Within ML-r²SCAN with HSE06 band edges, the B vacancy (VB) in trigonal strontium borophosphate (SrBPO₅) (P3₂21, #154) (remark: further charges may be stable) is found to have an E(+1/0) - E_VBM of 1.38 eV.

Within ML-r²SCAN with HSE06 band edges, β-Ga₂O₃(100) covered by Pt₅Ga₃ (remark: this method failed a lab check) is found to have an n-type Schottky barrier height of 0.61 eV.

rhombohedral Ge₁₀Se₉O₆ (R3, #146) was studied in ML-HSE06 hybrid DFT, where its estimated Eg equals 2.35 eV.

Within ML-r²SCAN+rVV10 with HSE06 band edges, Mg replacing Al (MgAl) in tetragonal Al₂SbAs (I4̄2d, #122) (remark: further charges may be stable) is found to have an E(0/-1) - E_VBM of 0.07 eV.